Output of a DFT surrogate for materials that may not exist (not first-principles results).

## Ga12AlY4 (space group Im-3m)
ML-r2SCAN+rVV10, quasi-harmonic to first order results
mean linear thermal expansion coefficient at 300 K from r2SCAN: 16 ppm/K

## NiCrSi2 (space group P2_1)
ML-r2SCAN, quasi-harmonic to first order results
mean linear thermal expansion coefficient at 300 K from r2SCAN: 11 ppm/K

## SnBe2Hf4Te2As (space group R3)
ML-r2SCAN+rVV10, quasi-harmonic to first order results
mean linear thermal expansion coefficient at 300 K from r2SCAN: 9 ppm/K

## U2NiGe2Ru (space group P2)
ML-r²SCAN results
average linear thermal expansion coefficient at 300 K: 10 ppm/K

## Ho3N2Se (space group P-3m1)
ML-r2SCAN, quasi-harmonic to first order results
mean linear thermal expansion coefficient at 300 K from r2SCAN: 9 ppm/K

## InCoLa (space group C2/m)
ML-r²SCAN results
average linear thermal expansion coefficient at 300 K: 14 ppm/K

## Ga4In2BaTe4S6 (space group Cm)
ML-r²SCAN results
average linear thermal expansion coefficient at 300 K: 12 ppm/K

## ordered Sn0.5Ge0.5Te (space group Pm)
ML-r2SCAN+rVV10 results
average linear thermal expansion coefficient at 300 K: 13 ppm/K

## Sc2Nb6Al4BC3 (space group P4/nmm)
ML-r²SCAN results
average linear thermal expansion coefficient at 300 K: 7 ppm/K

## YKC3 (space group Pmmn)
ML-r²SCAN results
average linear thermal expansion coefficient at 300 K: 15 ppm/K

## Ni16Mn6As7 (space group I4/mmm)
ML-r2SCAN, quasi-harmonic to first order results
mean linear thermal expansion coefficient at 300 K from r2SCAN: 14 ppm/K

## Cr3RbCsSe4 (space group Cm)
ML-r2SCAN+rVV10, quasi-harmonic to first order results
mean linear thermal expansion coefficient at 300 K from r2SCAN: 21 ppm/K

## WCaO4 (space group P4_2/mnm)
ML-r2SCAN, quasi-harmonic to first order results
mean linear thermal expansion coefficient at 300 K from r2SCAN: 10 ppm/K

## Cd2Ta5Hf4Se2N3 (space group Pmmn)
ML-r2SCAN, quasi-harmonic to first order results
mean linear thermal expansion coefficient at 300 K from r2SCAN: 8 ppm/K

## Ba2Ni3 (space group Cmce)
ML-r2SCAN, quasi-harmonic to first order results
mean linear thermal expansion coefficient at 300 K from r2SCAN: 16 ppm/K

## ordered Zr0.5Ti2.5O2 (space group Pmmn)
ML-r2SCAN, quasi-harmonic to first order results
mean linear thermal expansion coefficient at 300 K from r2SCAN: 8 ppm/K

## Mg3Ta2Al18 (space group Fd-3m)
ML-r²SCAN results
average linear thermal expansion coefficient at 300 K: 13 ppm/K

## MgO2 (space group Pbcn)
ML-r2SCAN, quasi-harmonic to first order results
mean linear thermal expansion coefficient at 300 K from r2SCAN: 9 ppm/K

## Ga2Sb2Se3S3 (space group R-3m)
ML-r2SCAN+rVV10, quasi-harmonic to first order results
mean linear thermal expansion coefficient at 300 K from r2SCAN: 14 ppm/K

## InSiP (space group Imm2)
ML-r2SCAN+rVV10, quasi-harmonic to first order results
mean linear thermal expansion coefficient at 300 K from r2SCAN: 4 ppm/K

## TiHf2O6 (space group P321)
ML-r²SCAN results
average linear thermal expansion coefficient at 300 K: 6 ppm/K

## Sc2RuC2 (space group I4/mmm)
ML-r2SCAN, quasi-harmonic to first order results
mean linear thermal expansion coefficient at 300 K from r2SCAN: 7 ppm/K

## Sr5PtAg2 (space group C2/c)
ML-r2SCAN, quasi-harmonic to first order results
mean linear thermal expansion coefficient at 300 K from r2SCAN: 17 ppm/K

## Ti2GeSi (space group P21/m)
ML-r²SCAN results
average linear thermal expansion coefficient at 300 K: 9 ppm/K

## CrCuO3 (space group R-3)
ML-r²SCAN results
average linear thermal expansion coefficient at 300 K: 8 ppm/K

## Ni2Sn4GeIr3Au (space group Pmm2)
ML-r2SCAN, quasi-harmonic to first order results
mean linear thermal expansion coefficient at 300 K from r2SCAN: 10 ppm/K

## AlInZnO4 (space group R3m)
ML-r2SCAN, quasi-harmonic to first order results
mean linear thermal expansion coefficient at 300 K from r2SCAN: 5 ppm/K

## V3Te2Pt3 (space group P63mc)
ML-r²SCAN results
average linear thermal expansion coefficient at 300 K: 11 ppm/K

## Cu2Al3Si3 (space group Pnma)
ML-r²SCAN results
average linear thermal expansion coefficient at 300 K: 13 ppm/K

## Zr8Hf7MnO32 (space group Fmm2)
ML-r2SCAN, quasi-harmonic to first order results
mean linear thermal expansion coefficient at 300 K from r2SCAN: 7 ppm/K

## K2MoO3S (space group C2/m)
ML-r2SCAN, quasi-harmonic to first order results
mean linear thermal expansion coefficient at 300 K from r2SCAN: 27 ppm/K

## Ni(SO4)2 (space group C2/m)
ML-r²SCAN results
average linear thermal expansion coefficient at 300 K: 24 ppm/K